Surrogate-model predictions

baddeleyite-type HfO₂, Mnᵢ-Sc_Hf; surrogate HSE06 (remark: shallow levels aren't counted); ε(2+/+) − E_v 2.26 eV
ZnGaInO₄ in #10, W_In-Ga_Zn, ordered alloy phase; estimated HSE06; E_bind (isolated defects minus complex) for Ga_Zn⁺ + W_In³⁺ ⇌ (Ga_Zn–W_In)⁴⁺ -0.88 eV
rock-salt TiC, vacancy-assisted diffusion of substitutional Zr on Ti sites; surrogate r2SCAN; migration barrier 5.31 eV
diamond cubic Si in #227, defect pair of interstitial vanadium and interstitial Li; surrogate HSE06; E_bind (isolated defects minus complex) for Liᵢ⁺ + vanadiumᵢ⁰ + e⁻ ⇌ (Liᵢ–vanadiumᵢ)⁰ 0.65 eV
low quartz (SiO₂), Naᵢ-Zn_Si; ML-HSE06 (remark: shallow levels aren't counted); ε(+/0) − E_v 0.77 eV
bixbyite In₂O₃, Se_O-Al_In; ML-predicted HSE06 (remark: shallow levels aren't counted); ε(4+/2+) − E_v 0.88 eV
α-Al₂O₃ in #167, Na_Al-N_O; surrogate HSE06; E_bind (isolated defects minus complex) for N_O⁺ + Na_Al⁰ ⇌ (N_O–Na_Al)⁺ 3.42 eV
monoclinic ZrO2 in P21/c, Cl on O's site next to Fe on Zr's site; ML-HSE06 (remark: shallow levels aren't counted); ε(4+/3+) − E_v 0.22 eV
wurtzite AlN, W_Al-Hf_Al; estimated HSE06; E_bind (isolated defects minus complex) for Hf_Al⁺ + W_Al⁰ ⇌ (Hf_Al–W_Al)⁺ 0.45 eV
zinc-blende GaAs in #216, Cuᵢ-S_As; estimated HSE06; E_bind (isolated defects minus complex) for neutral pair from neutral constituents 0.66 eV
zinc-blende InP in #216, V_In-Ga_In; surrogate HSE06; E_bind (isolated defects minus complex) for Ga_In⁰ + V_In²⁻ ⇌ (Ga_In–V_In)²⁻ 0.08 eV
β-Ga₂O₃, Zn_Ga-Y_Ga; ML-predicted HSE06; E_bind (isolated defects minus complex) for Y_Ga⁰ + Zn_Ga⁺ ⇌ (Y_Ga–Zn_Ga)⁺ 0.1 eV
wurtzite GaN, Hᵢ-Be_Ga; ML-predicted HSE06; E_bind (isolated defects minus complex) for p-type limit, E_F = E_v 1.24 eV
ordered Hf₀.₅Zr₀.₅O₂ in #7, C_Hf-As_Zr, ordered alloy phase; ML-predicted HSE06 (remark: shallow levels aren't counted); ε(4+/3+) − E_v 0.39 eV
zinc-blende GaP in F-43m, Al on Ga's site next to Lu on Ga's site; ML-HSE06; E_bind (isolated defects minus complex) for neutral pair from neutral constituents 0.02 eV